Surrogate-model predictions

- 4H-silicon carbide, vacancy-assisted diffusion of substitutional bismuth on silicon sites, neutral charge state: ML-estimated r²SCAN migration barrier 5.21 eV